Rough figures, taken from calculations and perturbed at random

- alpha-Al2O3 (R-3c), vacancy left by a missing O atom as a nearest neighbour of the O monovacancy: approximate HSE06 E(-1/-2) − E_VBM 7.37 eV
- GeO2 (P42/mnm), As migration by the interstitial mechanism, rutile, charge +5: approximate HSE06 migration energy (along [1 0 0]) 1.39 eV
- o-HfO2 (Pca21), complex of Sr on the Hf sublattice and the O vacancy at nearest-neighbour separation: approximate HSE06 equilibrium binding energy at mid-gap 1.87 eV
- Hf0.5Zr0.5O2 in hafnia's polar orthorhombic form, with Hf and Zr in alternate (001) planes, Y in place of one Hf atom beside Ti substituting for Hf: approximate HSE06 transition level above valence band (0/-1) 1.04 eV
- β-Ga2O3, Ga at an interstitial site with substitutional Be on the Ga site as its nearest neighbour: approximate HSE06 (remark: Be_Ga–Ga_i(+2) has rearranged away from the named sites) binding energy (positive if they attract) (between neutral defects) 4.97 eV
- Ag (Fm-3m), Cu migration by the vacancy mechanism, fcc, on Ag's site, paired with a vacancy of Ag: approximate r2SCAN migration barrier (in all three dimensions) 0.54 eV
- C (Fd-3m), Ge_int, q = 0, diamond-cubic, unpaired electrons: 2: approximate r2SCAN (remark: If the spin changes on the way, to 0 unpaired electrons, the barrier in r2SCAN could be as low as 7.22 eV, or lower if opposite spins part; If the spin changes on the way, to 0 unpaired electrons, the barrier in HSE06 could be as low as 7.20 eV, or lower if opposite spins part) migration barrier (in all three dimensions) 7.82 eV
- hafnon, HfSiO4, complex of fluorine substituting for oxygen and a hafnium vacancy: approximate HSE06 thermodynamic -1/-3 level above the valence band 2.14 eV
- 2H-WSe2, Cl on Se's site next to a vacancy of W: approximate HSE06 -1/-2 level relative to the VBM 0.99 eV
- silicon, P on Si's site next to a vacancy of Si: approximate HSE06 E_B (neutral) 1.54 eV
- wurtzite GaN, Zn on Ga's site next to interstitial H: approximate HSE06 binding energy evaluated at the valence band's top 0.94 eV
- cubic Y2O3 (Ia-3), Al on Y's site next to Si on Y's site: approximate HSE06 (remark: some electrons of Al_Y–Si_Y(-2) may be the host's own) fixed-charge binding energy for Al_Y(-1) + Si_Y(-1) → Al_Y–Si_Y(-2) 0.17 eV
- 4H-SiC (P63mc), As_Si-Be_Si complex: approximate HSE06 energy gain upon As_Si(+1) + Be_Si(-1) → As_Si–Be_Si(0) 0.84 eV
- cubic GaP, interstitial H beside S on the P site: approximate HSE06 E_C − ε(+2/0) 1.54 eV
- zinc-blende GaSb, Si on the Ga site paired with a Ga vacancy [-2]: approximate r2SCAN rate-limiting migration barrier (in all three dimensions) 2.18 eV
- YF3 (Pnma), Au(i)(+3), orthorhombic: approximate r2SCAN long-range migration barrier (in all three dimensions) 1.46 eV
- h-BN, N at a site normally held by B immediately neighbouring the C-on-B substitution: approximate HSE06 complex binding energy for total charge 0 0.31 eV
- zinc-blende ZnSe, vacancy of Se next to interstitial H: approximate HSE06 energy of the +1/-1 transition above the valence band top 1.84 eV
- crystalline InGaZnO4, with Ga and Zn ordered in rows, vacancy on the In site beside Al at a Zn site: approximate HSE06 (remark: Al_Zn–v_In can rearrange into a lower defect) energy of the -1/-2 transition above the valence band top 0.98 eV
- zinc-blende InP (F-43m), Mg on In's site next to interstitial H: approximate HSE06 binding energy at E_F = the valence band's top 0.53 eV
- Si2N2O (Cmc21), B on Si's site next to interstitial H: approximate HSE06 binding energy (attraction positive) for B_Si(-1) + H_i(+1) → B_Si–H_i(0) 1.83 eV
- bixbyite In2O3, complex of a N_O substitution and a Ti_In substitution: approximate HSE06 reaction energy gain for N_O(+1) + Ti_In(+1) → N_O–Ti_In(+2) 0.38 eV
- rhombohedral LaAlO3 (R-3c), vacant La site as a nearest neighbour of the Sr_La substitutional defect: approximate HSE06 (remark: Sr_La–v_La(+1) has rearranged away from the named sites; the host may rearrange around Sr_La–v_La(+1); a lower state of Sr_La–v_La(+1) may be missing; Sr_La–v_La(0) has rearranged away from the named sites; the host may rearrange around Sr_La–v_La(0)) ε(+1/0) referenced to the valence band edge 0.55 eV
- zinc-blende ZnS, K_i [+1]: approximate r2SCAN (remark: The lowest form's or the saddle's largest moves, in the smaller cell and then in HSE06, add up to over 0.8 Å, so HSE06's value is less sure) migration barrier (in all three dimensions) 0.19 eV
- wurtzite AlN, Be at a site normally held by Al and the Mg-on-Al substitution on neighbouring sites: approximate HSE06 binding energy (positive if they attract) (between neutral defects) 0.25 eV
- molybdenite (MoS2) (P63/mmc), F on S's site next to Ti on Mo's site: approximate HSE06 charge-conserving binding energy for F_S(0) + Ti_Mo(-1) → F_S–Ti_Mo(-1) 1.8 eV
- monoclinic ZrO2, Al-on-Zr substitution in the first coordination shell of substitutional Cl on the O site: approximate HSE06 binding energy of the neutral pair 5.66 eV
- fcc Rh, Mg_Rh + V_Rh complex: approximate r2SCAN activation energy for migration (in all three dimensions) 1.79 eV
- rock-salt MgO, Zr on interstitial sites in charge state +4: approximate r2SCAN (remark: 1 of the search's elastic bands or relaxations gave no result, which could hide a lower path; r2SCAN's barrier changed by -0.43 eV from the smaller supercell to the larger, so it may not be converged in the cell's size) migration barrier (in all three dimensions) 3.84 eV
- rutile SnO2, Sn vacancy: approximate HSE06 (remark: v_Sn(-4) may not be converged; v_Sn can rearrange into a lower defect) distance of the -3/-4 level below the conduction band 0.64 eV
- zinc-blende CdTe, nearest-neighbor pair of a Te vacancy and a Na atom occupying a Cd site: approximate HSE06 transition level above valence band (+1/-1) 1.61 eV
- β-Si3N4, B_Si substitutional defect and one B atom in place of a host Si atom on neighbouring sites: approximate HSE06 binding energy evaluated at mid-gap -0.28 eV